Output of a DFT surrogate for known or invented materials.

[ML-r2SCAN+rVV10] non-crystalline germanium-tellurium-selenium (57 at.% Ge, 10 at.% Te and 33 at.% Se) (remark: a learned potential made the glass): Young's modulus = 36.9 GPa
[ML-r2SCAN with hybrid band edges] a-ScO1.09N0.27 on a 4H-SiC substrate (remark: a learned potential made the glass; this method failed a lab check): electron barrier = 0.17 eV
[ML-r2SCAN, quasi-harmonic to first order] cubic HfPt3 (#221): mean linear thermal expansion at 300 K by r2SCAN = 8.4 10⁻⁶/K
[ML-r2SCAN meta-GGA] monoclinic Ti2NiAs (#11): bulk modulus = 159 GPa
[ML-r2SCAN+rVV10] Ba2NbSi2 (Ibam), (010) surface: surface energy = 0.46 J/m²
[ML-r2SCAN with HSE06 band edges] Ge(100) contacted by RhBi (remark: this method failed a lab check): electron barrier = 0.65 eV
[ML-HSE06 + spin-orbit coupling] GaAs1−xSbx (x = 0.25)/Ge heterojunction (substrate: InP(001)) (remark: this method failed a lab check): electron barrier from the first layer into the second = -0.10 eV
[ML-r2SCAN+rVV10] MnTeSe3 (2L) (remark: this method failed a lab check): work of separation = 0.356 J/m²
[ML-HSE06+D3] Sb3AsSe6 (P21/m): estimated band gap = 0.31 eV
[ML-r2SCAN meta-GGA] Sr3BiN (P63/mmc), neutral N vacancy, N-rich: formation energy = 2.98 eV
[ML-r2SCAN meta-GGA] Y3Al15Fe2Ni11 (P4/m): formation energy = -0.60 eV per atom
[ML-r2SCAN meta-GGA] orthorhombic La3Rh3Ga (#63): formation energy = -0.78 eV per atom
[ML-RPBE] ScTe2 (C2/m), (10-1) surface: adsorption energy of H by RPBE = 0.61 eV
[ML-r2SCAN meta-GGA] ZnTe(001) contacted by Ru2Si: interface energy = 1.36 J/m²
[an ML model of a dielectric-dependent hybrid + spin-orbit coupling] β-Al0.25In0.25Ga1.5O3/β-(AlxGa1−x)2O3 (x = 0.25) heterojunction (substrate: β-Al0.75Ga1.25O3(−201)) (remark: this method failed a lab check): hole barrier from the first layer into the second = 0.21 eV
[ML-r2SCAN meta-GGA] monoclinic GeNb2O6 (#14): estimated band gap = 2.03 eV
[ML-r2SCAN meta-GGA] Rb3VO(NO3)(O2)2 (Cm): static dielectric constant = 5.94
[ML-r2SCAN with HSE06 band edges] CdZnTe2(001) contacted by YB2 (remark: this method failed a lab check): electron barrier = 0.50 eV
[ML-r2SCAN meta-GGA] Tl2Sn2TaO5 (Pc): bulk modulus = 38.9 GPa
[ML-r2SCAN meta-GGA] monoclinic Tb2MgIr2 (#15): plasma frequency = 2.49 eV
[ML-r2SCAN+rVV10] rhombohedral Al6Sb4Te3 (#146): mean lattice thermal conductivity with one isotope of each element at 300 K by the Boltzmann equation in r2SCAN = 9.7 W/(m K)
[ML-r2SCAN+rVV10] amorphous Ag62Mo38 oxide (remark: a learned potential made the glass): density = 6.77 g/cm³
[ML-r2SCAN+rVV10 with HSE06 band edges] cubic Rb2Te (#225), Rb vacancy (remark: further charges may be stable): transition level above valence band (0/-1) = 1.11 eV
[ML-r2SCAN+rVV10] cubic Ag3TaO4 (#215), T = 300 K: isotopically pure lattice thermal conductivity = 0.99 W/(m K)